Neural-network predictions for known or invented materials (not calculations):

ML-r2SCAN+rVV10 shifted to the HSE06 gap run on triclinic C12H8MnN2Se3Sn (P-1) finished: static refractive index n(0) = 2.02
ML-r2SCAN+rVV10 shifted to the HSE06 gap run on monoclinic C4H12HfN (P21/c) finished: static refractive index n(0) = 1.75
ML-r2SCAN shifted to the HSE06 gap run on spinel In5AgS8 finished: static refractive index n(0) = 2.64
ML-r2SCAN shifted to the HSE06 gap run on orthorhombic sodium tantalum fluoride (NaTa2F11) (Ibam) finished: static refractive index n(0) = 1.483
ML-r2SCAN shifted to the HSE06 gap run on hexagonal sodium strontium oxide (NaSrO2) (P-62c) finished: static refractive index n(0) = 1.68
ML-r2SCAN+U shifted to the HSE06 gap run on monoclinic LiAsSi2O6 (C2/c) finished: static refractive index n(0) = 1.72
ML-r2SCAN shifted to the HSE06 gap run on orthorhombic cesium niobium gallium oxide (CsNbGa2O6) (Pmn21) finished: static refractive index n(0) = 1.79
ML-r2SCAN+U shifted to the HSE06 gap run on tetragonal manganese iron aluminum oxide (Mn30FeAlO32) (P4/mmm) finished: static refractive index n(0) = 2.08
ML-r2SCAN shifted to the HSE06 gap run on cubic barium indium molybdenum oxide (Ba2InMoO6) (Fm-3m) finished: static refractive index n(0) = 2.19
ML-r2SCAN+rVV10 shifted to the HSE06 gap run on C9H10InN3O9 (Cc) finished: static refractive index n(0) = 1.68
ML-r2SCAN shifted to the HSE06 gap run on tetragonal hafnium nickel telluride (Hf3Ni4Te4) (I-42m) finished: static refractive index n(0) = 4.02
ML-r2SCAN+rVV10 shifted to the HSE06 gap run on rhombohedral HfHSeCl (R3m) finished: static refractive index n(0) = 2.63
ML-r2SCAN shifted to the HSE06 gap + spin-orbit coupling run on RbLiAgBi (P21/m) finished: static refractive index n(0) = 3.12
ML-r2SCAN+rVV10 shifted to the HSE06 gap run on rhombohedral cesium rubidium potassium hydride (Cs4RbK3H8) (R-3m) finished: static refractive index n(0) = 1.67
ML-r2SCAN shifted to the HSE06 gap run on TlNTeO3F4 (P-1) finished: static refractive index n(0) = 1.73
ML-r2SCAN+U shifted to the HSE06 gap run on rhombohedral strontium calcium oxide (Sr5CaO6) (R-3) finished: static refractive index n(0) = 1.82
ML-r2SCAN+U shifted to the HSE06 gap run on NiV2O(PO4)2 (Pnma) finished: static refractive index n(0) = 1.86
ML-r2SCAN shifted to the HSE06 gap run on monoclinic silver indium fluoride (Ag2InF7) (C2/c) finished: static refractive index n(0) = 1.90
ML-r2SCAN+rVV10 shifted to the HSE06 gap run on monoclinic Tl3Sb2PuS6 (C2/m) finished: static refractive index n(0) = 3.19
ML-r2SCAN shifted to the HSE06 gap run on rhombohedral WLuNaC2O9 (R-3) finished: static refractive index n(0) = 1.80
ML-r2SCAN+rVV10 shifted to the HSE06 gap run on szmikite (MnSO4·H2O) finished: static refractive index n(0) = 1.61
ML-r2SCAN shifted to the HSE06 gap run on tetragonal lithium rhenate(VII) (I41/a) finished: static refractive index n(0) = 1.98
ML-r2SCAN+rVV10 shifted to the HSE06 gap run on monoclinic sodium uranium bromide (NaUBr6) (C2/m) finished: static refractive index n(0) = 1.94
ML-r2SCAN+rVV10 shifted to the HSE06 gap run on Cs2BaTe4 (Pnma) finished: static refractive index n(0) = 2.62
ML-r2SCAN+U shifted to the HSE06 gap run on monoclinic Co2Cu2Ge4O13 (P21/m) finished: static refractive index n(0) = 1.93
ML-r2SCAN shifted to the HSE06 gap + spin-orbit coupling run on Tl2PbI4 (Cmmm) finished: static refractive index n(0) = 2.42
ML-r2SCAN shifted to the HSE06 gap run on La3HgInS7 (P63) finished: static refractive index n(0) = 2.53
ML-r2SCAN shifted to the HSE06 gap run on BaSr(SO4)2 (P-3m1) finished: static refractive index n(0) = 1.563
ML-r2SCAN+rVV10 shifted to the HSE06 gap run on LiHf2GaPbCl12 (Imm2) finished: static refractive index n(0) = 1.89
ML-r2SCAN+rVV10 shifted to the HSE06 gap run on HfBr4 (P21/c) finished: static refractive index n(0) = 1.99
ML-r2SCAN+U shifted to the HSE06 gap run on Sr2Pt(OH)6 (P21/c) finished: static refractive index n(0) = 1.80
ML-r2SCAN shifted to the HSE06 gap run on monoclinic cesium potassium gadolinium fluoride (CsK2GdF6) (C2/m) finished: static refractive index n(0) = 1.411